Estimates for ideal, clean interfaces

We ran estimated r2SCAN+rVV10 on an Ir(110)/NbPd₃(101) stack and found that its interface separation energy is 6.21 J/m².
When F-43m CuCl(110) on Cmce Bi2TeO6(010) is calculated with estimated r2SCAN+rVV10, the interface separation energy is 0.26 J/m².
We ran estimated r2SCAN+rVV10 on a ZrSiS(001)/tetragonal MoO₂(001) stack and found that its interface separation energy is 1.67 J/m².
We ran estimated r2SCAN+rVV10 on Pbcn Rh2O3(100) on Pna21 MgGeN2(010) and found that its interface separation energy is 3.29 J/m².
When Cu(001) on top of WO₃(010) is calculated with estimated r2SCAN+rVV10 (remark: this method failed a lab check: a work of adhesion's change between two substrates), the work of interfacial separation per unit area is 0.86 J/m².
When a TiAl(001)/AuSn₄(001) stack is calculated with estimated r2SCAN+rVV10, the interface separation energy is 3.23 J/m².
When a Cu₂CdGeTe₄(001)/ScN(100) stack is calculated with estimated r2SCAN+rVV10, the interface separation energy is 0.92 J/m².
We ran estimated r2SCAN+rVV10 on a TiO(001)/FeAl₆(001) stack and found that its interface separation energy is 2.14 J/m².
We ran estimated r2SCAN+rVV10 on a TiAl(001)/Mo₂GaC(101̄0) stack and found that its interface separation energy is 3.82 J/m².
When an Ag₂SiS₃(001)/Si₂CN₄(100) stack is calculated with estimated r2SCAN+rVV10, the interface separation energy is 0.53 J/m².
We ran estimated r2SCAN+rVV10 on a TmOI(001)/PbS(100) stack and found that its interface separation energy is 0.3 J/m².
When Pt(001) on top of Ti-terminated Ti₂AlN(0001) is calculated with estimated r2SCAN+rVV10 (remark: this method has passed no lab check, and failed one on pairs that react), the work of interfacial separation per unit area is 6.66 J/m².